Estimates, from a fitted model

# ML-estimated Debye temperature [K]; ML-estimated bulk modulus [GPa]; ML-estimated atomic volume Ω [Å³]; ML-estimated enthalpy of formation ΔH_f [eV/atom]; ML-estimated thermal conductivity [W/(cm K)]
Ga2In6Rb3Sb8P = 170 29.0 33 -0.30 0.0096
Cu2SrP2 = 340 80 17.1 -0.66 0.173
MnSi2Fe = 640 180 11.6 -0.37 0.080
NiMnN = 420 146 10.5 -0.28 0.141
Li0.88Nb3O0.14N3.86 = 560 267 10.2 -1.3 0.273
Tl2Mn3S2 = 180 44.6 20 -0.51 0.0256
PS2 = 210 13.0 24 -0.31 0.0419
RbAs3 = 150 13.1 33 -0.28 0.0117
Ba0.89Ca0.11Sb3 = 170 31.1 34 -0.62 0.0109
SrP3Pt = 320 97 19.8 -0.9 0.0365
CuRh2Se3.56Te0.44 = 190 93 19.4 -0.44 0.0175
Ti3FeCe5 = 170 43.5 25 -0.09 0.0128
Mo0.5Pr0.5 = 180 76 24 0.10 0.140
SrGeBi2 = 150 42.8 31 -0.49 0.072
Hg2Ru = 180 96 19.7 0.14 0.203
PbS2Ta0.9V0.1 = 170 70 21 -1.0 0.068
Sr0.96Fe3.95Rh0.05Sb11.94 = 290 89 23 -0.20 0.0179
Al41Nb8 = 610 113 16.2 -0.30 0.409
Sn4Cu4C3 = 280 84 16.6 0.37 0.219
Ba0.4Ca0.6Zn2Sb2 (P-3m1) = 220 48.2 27 -0.56 0.0162
TaPtC = 330 290 12.7 -0.43 0.133
Ca0.92Co4Sb9.03Sn2.97 = 290 92 22 -0.24 0.0239
AlPdMg = 340 99 16.5 -0.66 0.55
Ir0.58Rh0.36Se1.4Te0.6 = 220 97 20 -0.42 0.0346
ZnGeSb2 = 260 57 28 -0.08 0.074
VZn2Ag3S6 = 230 58 21 -0.59 0.0056
Na3GaSb2 = 210 24.1 28 -0.43 0.0131
BaRu0.49Ga0.51Ge = 210 49.8 26 -0.62 0.0113
Al3Tl2 = 160 50 22 0.09 0.373
Ti4Pr2Ba6O17 = 390 102 15.6 -3.5 0.0154
In8Mn4La = 240 64 21 -0.19 0.091
Ni4MnZr = 390 173 13.1 -0.38 0.181